Values estimated by a neural network for materials that may not exist (not simulated directly):

Calculations on Rh in Cu at 800 K with ML-r2SCAN yield a Gibbs free energy of grain boundary segregation of -0.13 eV.
With ML-r²SCAN+rVV10, we obtain for the CuZn(110)–LiAlO₂(100) (γ-LiAlO2 type) interface (remark: this method failed a lab check) a work of interfacial separation per unit area of 0.45 J m-2.
With ML-r²SCAN+rVV10 with HSE06 band edges, we obtain for Bi₂Te₃(0001) contacted by Cr₅B₃(112) (remark: this method failed a lab check) an n-type barrier height of -0.55 eV.
With ML-r²SCAN+rVV10, we obtain for ordered Mn₃SiTe₁.₅Se₀.₅ (space group C2/m) a modulus of elasticity in shear of 22.1 GPa.
Calculations on Ir2TePt9 (space group R-3m) with ML-r2SCAN yield an E_form of 0.05 eV/atom.
With an ML model of the study of adsorption in HSE06+D4 (starting from r²SCAN's structures), we obtain for a (110)-oriented Ta₂FeIr surface (space group Fm-3m) a H adsorption energy (HSE06+D4) of -1.06 eV.
Calculations on PbF₂(111) contacted by RuAl(110), coincidence cell 2 with ML-r²SCAN+rVV10 with HSE06 band edges (remark: this method failed a lab check) yield an n-type barrier height of 2.15 eV.
With ML-r2SCAN, we obtain for amorphous SiO2/HfO2 with an oxide layer of 50% Ho and 50% In (remark: a learned potential made the glass; this method failed a lab check; the HfO2 is largely crystalline) a ΔVT of -0.225 V.
Calculations on the (010) surface of YP3Se6 (space group Pmn21) with ML-r2SCAN yield a surface energy γ of 0.09 J m-2.
Calculations on K₂Cd₃(P₂O₇)₂ (space group C2/c) with ML-r2SCAN yield a hole effective mass mp* of 6.5 m_0.
Calculations on Be₃Mn₄Ge₃O₁₂S (space group P-43n) with ML-HSE06 yield an estimated VBM–CBM gap of 4.10 eV.
Calculations on a-Si₀.₈₁Ge₀.₁₉O₂ with ML-r²SCAN with HSE06's shift (remark: a learned potential made the glass; this method failed a lab check) yield an estimated Tauc optical gap of 6.22 eV.